{"formula": "Rh(001) bonded to Ti-terminated CaTiO3(010) (orthorhombic perovskite type)", "xc": "ML-r²SCAN+rVV10 with HSE06 band edges", "n-type Schottky barrier [eV]": 0.88}
{"formula": "W(110) bonded to Pd2Si(11−21) (Fe2P type)", "xc": "ML-r²SCAN+rVV10", "remark": "this method failed a lab check", "interfacial work of separation [J m-2]": 4.14}
{"formula": "TcNaO2F4", "sg": "P-421m", "xc": "ML-r²SCAN+rVV10", "effective mass (holes) [mₑ]": 34}
{"formula": "BaAs2O6", "sg": "P63/mcm", "xc": "ML-r2SCAN", "κL (avg., isotopically pure, 300 K, r2SCAN-BTE) [W m⁻¹ K⁻¹]": 13.0}
{"formula": "Ni2CdBaLi3K3Cs2As4S4", "sg": "P-1", "case": "neutral S vacancy, in the sulfur-rich limit", "xc": "ML-r2SCAN", "formation energy [eV]": 4.43}
{"formula": "Ti5Hf6CoCa4O27F(111)", "sg": "P1", "xc": "ML-r²SCAN+rVV10", "surface energy per unit area [J m-2]": 1.38}
{"formula": "WSrI2N2O13", "sg": "P21", "xc": "ML-r2SCAN", "conduction-band effective mass [mₑ]": 4.9}
{"formula": "CdS(110) (F-43m)/Ba2HfO4(001) (I4/mmm) junction", "xc": "ML-r²SCAN+rVV10 with HSE06 band edges", "valence band offset (CdS relative to Ba2HfO4) [eV]": 0.47}
{"formula": "La4Si3Ge2O12", "sg": "P-6m2", "xc": "ML-HSE06", "predicted E_gap [eV]": 2.93}
{"formula": "Cu2N10", "sg": "R-3m", "xc": "ML-r2SCAN", "predicted E_gap [eV]": 1.57}
{"formula": "Cu6In3Sc4Li3S15", "sg": "I4/mmm", "xc": "ML-r2SCAN", "elastic shear modulus [GPa]": 38.7}
{"formula": "indium tin selenide In4SnSe7", "sg": "Pmn21", "case": "neutral Se vacancy, in the selenium-rich limit", "xc": "ML-r²SCAN+rVV10", "formation energy [eV]": 1.41}